ML-r2SCAN predicts that Sc2PtGe2 [C2/m] has a spectral position of the reflectivity minimum of 616 nm.
ML-r2SCAN gives beryllium difluoride (BeF2) [I4_1/amd, No. 141] (at 300 K) a lattice part of the thermal conductivity along c of 5.8 W/m-K.
ML-r2SCAN predicts that La3Sc5Ti4Al8Ag12 [P-42m] has a calculated density of 6.01 g/cm3.
ML-r2SCAN gives MgMnHfSe4 [Imma] (at 300 K) a heat-capacity-weighted anharmonic linewidth-to-frequency ratio in percent of 3.71.
ML-r2SCAN predicts that Cr3PIr [Cmcm, No. 63] has a ρ_0λ product of 28.4 ×10⁻¹⁶ Ω m².
ML-r2SCAN predicts that PrNi2As2 [I4/mmm, No. 139] has an elastic stiffness constant C13 of 88 GPa.
ML-r²SCAN with spin–orbit coupling predicts that ordered LaZnIn0.25Ga0.75O3 [C2/c, No. 15] has a r²SCAN bandgap including SOC of 1.56 eV.
ML-r2SCAN predicts that Pr2ZnTiO6 [P2_1/c, No. 14] has a vibrational free energy at 100 K of 56.5 meV atom⁻¹.
ML-r²SCAN+U gives a (100)-oriented SrGaCrO4 surface [Imma, No. 74] an estimated surface gap of 2.02 eV.
ML-HSE06 predicts that Ag3Sc(VO4)2 [C2/m, No. 12] has a birefringence Δn of 0.074.
ML-r2SCAN predicts that Y4BGa12 [Im-3m, No. 229] has a plasmonic figure of merit −ε′/ε″ at 633 nm of 0.29.
ML-r2SCAN gives Tb6Ti7GeRu15C9 [P4/mbm] an optical absorption per unit volume of a small spherical particle in water between 700 and 1350 nm of 4.24 μm²/μm³.
ML-r2SCAN predicts that TaFeAuNi [Pmmm, No. 47] has a solar absorptance at zero transmittance of 39.5 %.
ML-r²SCAN+rVV10 shifted to the HSE06 gap predicts that CaCdTe2 [Pnma, No. 62] has a long-wavelength index of refraction of 2.71.
ML-r2SCAN predicts that K16V40Ru7Rh [P-4m2, No. 115] has a longitudinal wave velocity of 3.83 km/s.
ML-r2SCAN predicts that YPd2Al [Fm-3m, No. 225] has a R(450 nm) of 28.5 %.